## Ba2LaInTe5 (Cmc21)
ML-r2SCAN+rVV10 results
estimated energy gap: 1.03 eV

## manganese pyrovanadate(110) surface (No. 12)
ML-r2SCAN+U results
ionization energy: 6.29 eV

## MnRh3Al4 (No. 123)
ML-DFT-r2SCAN results
bulk modulus B_0: 172 GPa

## VPt on ZnS(001)
ML-DFT-r2SCAN results
areal energy density of the interface: 1.15 J/m²

## Be2Ge2As3P(100) surface (No. 5), from the bulk band edges
ML-DFT-r2SCAN results
ionization energy: 5.36 eV

## Cs2Y2Ag3Rh3 (No. 65)
ML-DFT-r2SCAN results
ħω_p: 2.77 eV

## Ra3(BO3)P (No. 194)
ML-DFT-r2SCAN results
effective mass of holes: 0.88 m_0

## KVGe3F18 (No. 29)
ML-DFT-r2SCAN results
electron effective mass: 25.4 m_0

## Hf2NiSb (No. 11), Ni–Hf exchange defect, charge: 0
ML-DFT-r2SCAN results
antisite pair formation energy (nearby sites): 3.63 eV

## NiCuGe2 (No. 51)
ML-DFT-PBEsol results
bulk modulus B_0: 132 GPa

## SrAlSi (P63/mmc)
ML-DFT-r2SCAN results
ħω_p: 3.49 eV

## Pd(CO3)2 (No. 14), point defect V_{Pd}
ML-DFT-HSE06 results
remark: further charges may be stable
(0/−1) thermodynamic transition level above the valence band edge: 1.12 eV

## non-crystalline Si–Sc–La–O (23.3 at.% Si, 7.8 at.% Sc, 4.2 at.% La and 64.7 at.% O)
ML-DFT-r2SCAN results
remark: a learned potential made the glass
estimated E_g including tail states: 4.40 eV

## Zr3GeO8 (I-42m), Y on Zr's site
ML-DFT-HSE06 results
remark: further charges may be stable
(0/−1) thermodynamic transition level above the valence band edge: 0.56 eV

## MgFe2O6 (P-31m)
ML-DFT-r2SCAN results
remark: without LO-TO splitting
ω_max(Γ): 698 cm-1

## BiAu7Rh2(110) surface (No. 139)
ML-DFT-r2SCAN results
surface energy σ: 0.91 J/m²